AlAs (110)/NiZn interface by ML-DFT-r2SCAN → γ_int 1.02 J m⁻²
ErSb on Si(110) by ML-DFT-r2SCAN → γ_int 1.07 J m⁻²
BP (001)/TiH₂ interface by ML-DFT-r2SCAN → γ_int 1.14 J m⁻²
c-BN (001)/ZrRu interface by ML-DFT-r2SCAN → γ_int 3.19 J m⁻²
Ni2B on Si(110) by ML-DFT-r2SCAN → γ_int 0.29 J m⁻²
InP (110)/Mo₂B interface by ML-DFT-r2SCAN → γ_int 1.38 J m⁻²
AlN (0001̄)/ZrNi₃ interface by ML-DFT-r2SCAN → γ_int 2.01 J m⁻²
InGaAs₂ (001)/OsB₂ interface by ML-DFT-r2SCAN → γ_int 1.71 J m⁻²
Sc2Pt on GaN(000-1) by ML-DFT-r2SCAN → γ_int -0.51 J m⁻²
BAs (110)/Pt₅Ga₃ interface by ML-DFT-r2SCAN → γ_int 0.97 J m⁻²
Eu on GaSb(110) by ML-DFT-r2SCAN → γ_int -2.91 J m⁻²
CdSe (0001)/Sc₅Si₃ interface by ML-DFT-r2SCAN → γ_int -1.22 J m⁻²
InP3 on InGaP2(001) by ML-DFT-r2SCAN → γ_int 0.74 J m⁻²
BaGe on ZnO(0001) by ML-DFT-r2SCAN → γ_int -1.12 J m⁻²
AlGaN₂ (0001)/ZrSi interface by ML-DFT-r2SCAN → γ_int 0.87 J m⁻²
IrGe on diamond(001) by ML-DFT-r2SCAN → γ_int 3.95 J m⁻²